Estimates for ideal, clean interfaces

surrogate r²SCAN+rVV10 run on cubic NaF(100) on cubic Sc4C3(100) finished: work of separation (WoS) = 1.05 J m-2
surrogate r²SCAN+rVV10 run on monoclinic Pt5Se4(001) on tetragonal Cu2S(101) (remark: this method failed a lab check: work of separation) finished: work of separation (WoS) = 0.77 J m-2